Crystal; Symmetry; System; Theory; Remark; Result
Rb2NpS3; C2/m, no. 12; Ba substituting for Rb (BaRb), in the growth that favours it most; ML-r²SCAN+rVV10 with HSE06 band edges; further charges may be stable; E_form (E_F at midgap) -0.3 eV
SrMgB2O5; P21/c, no. 14; Al substituting for Mg (AlMg), in the growth that favours it most; ML-r²SCAN with HSE06 band edges; further charges may be stable; E_form (E_F at midgap) -0.2 eV
Na3Tm2GaSe6; Cmc21, no. 36; Tm monovacancy (VTm), in the growth that favours it most; ML-r²SCAN+rVV10 with HSE06 band edges; further charges may be stable; E_form (E_F at midgap) 1.5 eV
ordered In0.75Ga0.25N; P-43m, no. 215; Mg substituting for Ga (MgGa), in the growth that favours it most; ML-r²SCAN with HSE06 band edges; further charges may be stable; E_form (E_F at midgap) 1.2 eV
Ba7Hf(AuO3)6; R-3, no. 148; O interstitial (O_i), in the growth that favours it most; ML-r²SCAN with HSE06 band edges; further charges may be stable; E_form (E_F at midgap) 1.3 eV
LiHoCdP2; P3m1, no. 156; Eu substituting for Cd (EuCd), in the growth that favours it most; ML-r²SCAN+rVV10 with HSE06 band edges; further charges may be stable; E_form (E_F at midgap) 1.4 eV
AgZn2AlS4; I-42m, no. 121; H interstitial defect (H_i), in the growth that favours it most; ML-r²SCAN with HSE06 band edges; further charges may be stable; E_form (E_F at midgap) 1.8 eV
Cu3ScIr2O6; P63/mcm, no. 193; Co substituting for Ir (CoIr); an ML model of the study of a defect (r²SCAN, against HSE06's band edges, with one trapped carrier's self-interaction removed); further charges may be stable; ΔE_f of the defect at midgap under optimal growth conditions for its formation 0.0 eV